Output of a DFT surrogate for materials that may not exist (not calculations):

[ML-DFT (r2SCAN)] La₁₈Al₈Sn₃Hg₂Pt₆ [R-3m]: predicted bandgap = 0.00 eV
[ML-r2SCAN+rVV10] C₄H₁₂N₂O₆V₂ [R3] (remark: without LO-TO splitting): maximum zone-center phonon frequency (no LO-TO splitting) = 3271 cm⁻¹
[ML-DFT (r2SCAN)] FeAg₅BPdPtPb₂ [I4mm], interchange of one B atom and one Pb atom, charge: 0: swap energy ΔE_swap for two nearby atoms = 2.77 eV
[ML-r2SCAN, quasi-harmonic to first order] Ho₃Pt₄ [R-3]: α_V/3 at 300 K (r2SCAN) = 11.0 ppm/K
[ML-DFT (r2SCAN)] Nb on an AlGaSb₂ (110) substrate: interface energy E_int = 0.52 J m⁻²
[ML-r2SCAN with HSE06 band edges] FrNa₂SbS₄ [I-42m], francium vacancy defect, at the allowed chemical potentials that minimize its formation energy (remark: further charges may be stable): defect formation energy E^f for a mid-gap Fermi level = 0.72 eV
[ML-r2SCAN+U] BaV3O8 [P21/m]: B_0 = 66 GPa
[ML-r2SCAN+rVV10] BiOCl monolayer/Mo (111) interface: W_ad (unrelaxed) = 0.76 J m⁻²